Approximate values from a learned model for known or invented materials (not simulated directly):

Calculations on the (010) surface of MgZnCd4Se6 [Pna21] with ML-RPBE yield an E$_{ad}$ of H using RPBE of 1.40 eV.
With ML-r2SCAN, we obtain for LaMg$_5$ScAl [#35] an incompressibility of 45.5 GPa.
Calculations on UCs$_{2}$Cl$_{4}$H$_{2}$ [P$\bar{1}$] with ML-HSE06 yield a predicted E$_g$ of 3.20 eV.
With ML-r2SCAN, we obtain for Sc2HfZnN [P4/mmm] a plasma energy ħω_p of 3.24 eV.
Calculations on In0.4375Ga0.5625P/MgS0.5Se0.5 on InP(001) with ML-HSE06+SOC (remark: this method failed a lab check) yield a band offset VBM(first layer) − VBM(second layer) of 1.64 eV.
With ML-r2SCAN+rVV10, we obtain for amorphous Si58Hf28Ge14 oxide (remark: a learned potential made the glass) a mass density (ρ) of 4.14 g/cc.
Calculations on monolayer WSSe (S side down) on Mo(110) with ML-r2SCAN+rVV10 yield an unrelaxed work of separation W$_{sep}$ of 1.61 J m⁻².
With ML-HSE06, we obtain for AgTiO$_2$ [#31] a predicted E$_g$ of 0.00 eV.
With ML-r2SCAN+rVV10, we obtain for Ni$_2$GaAlTe$_5$ [#26] a predicted E$_g$ of 0.05 eV.
Calculations on an Y$_4$PTe$_3$(201) slab [#65] with ML-r2SCAN+rVV10 yield a WF of 3.03 eV.
With ML-r2SCAN, we obtain for La$_3$InO$_6$ [#206] (temperature: 300) a Tr(κ$_L$)/3 of the isotopically pure material at room temperature (BTE, r2SCAN functional) of 4.5 W/m·K.
Calculations on the Pt$_3$Si/ZnS (001) metal-semiconductor junction with ML-r2SCAN with HSE06 band edges (remark: this method failed a lab check) yield an E$_c$ − E$_F$ at the interface of 1.61 eV.
Calculations on a dilute Ta solute in Bi [C2/m] with ML-r2SCAN+rVV10 yield an enthalpy of solution from the pure element of 2.56 eV.
With ML-r2SCAN+rVV10, we obtain for CaMg$_2$As$_2$ (0001) (P$\bar{3}$m1) covered by WC (10$\bar{1}$0) (P$\bar{6}$m2) (remark: this method failed a lab check) an interface separation energy of 1.35 J m⁻².
Calculations on the NiSb$_2$/SiGe (110) metal-semiconductor junction with ML-r2SCAN with HSE06 band edges (remark: this method failed a lab check) yield an E$_c$ − E$_F$ at the interface of 0.79 eV.
Calculations on the SrGe/BeTe (001) metal-semiconductor junction with ML-r2SCAN yield a specific interfacial energy of -0.86 J m⁻².